Estimated by a model fitted to DFT

4H-SiC (P6_3mc, hexagonal), P-Be pair (P_Si–Be_i) by estimated HSE => binding energy (positive if they attract) (P_Si(+1) + Be_i(+2) → P_Si–Be_i(+3)) -1.1 eV